Machine-learning estimates, not calculations

ML-estimated r²SCAN predicts that diffusion of the Sc_C-V_C complex in SiC (F-43m, no. 216) (3C, charge state -1) has a migration barrier of 4.85 eV.
ML-HSE gives a chlorine interstitial defect complexed with a nitrogen substitutional on oxygen (Cl_i–N_O) in baddeleyite (ZrO2) (remark: shallow levels aren't counted) a transition level ε(+5/+4) measured down from the CBM of 4.22 eV.
ML-predicted HSE gives a tungsten substitutional on gallium complexed with a selenium substitutional on oxygen (W_Ga–Se_O) in monoclinic Ga2O3 an E_bind (energy released on pairing) for neutral pair from neutral constituents of 0.18 eV.
estimated HSE predicts that interstitial Li next to interstitial O in cubic Sc2O3 (Ia-3) (remark: shallow levels aren't counted) has a transition level ε(+2/+1) measured from the VBM of 0.56 eV.